Q: What does ML-r²SCAN shifted to the HSE06 gap give for RhSi3P2 (P1, triclinic)?
A: The long-wavelength index of refraction is 4.00.

Q: What does ML-r²SCAN+rVV10 shifted to the HSE06 gap give for C4H4FN3O (P2_1/c, monoclinic)?
A: The long-wavelength index of refraction is 1.75.

Q: What does ML-r²SCAN+U shifted to the HSE06 gap give for Fr3CaMn2F9 (P-3m1)?
A: The long-wavelength index of refraction is 1.584.

Task: estimate the ML-r²SCAN+U shifted to the HSE06 gap result for Cs3Al3Fe6S8O4 (Cmcm).
Answer: long-wavelength index of refraction 2.08

Q: What does ML-r²SCAN+rVV10 shifted to the HSE06 gap give for Sc2IAt2 (C2/m, monoclinic)?
A: The long-wavelength index of refraction is 2.93.

Q: What does ML-r²SCAN shifted to the HSE06 gap give for CsVN2 (Fd-3m, cubic)?
A: The long-wavelength index of refraction is 3.05.

Q: What does ML-r²SCAN shifted to the HSE06 gap give for YAgHfO4 (P3m1, trigonal)?
A: The long-wavelength index of refraction is 2.02.

Task: estimate the ML-r²SCAN shifted to the HSE06 gap result for BAs3N (P1).
Answer: long-wavelength index of refraction 3.09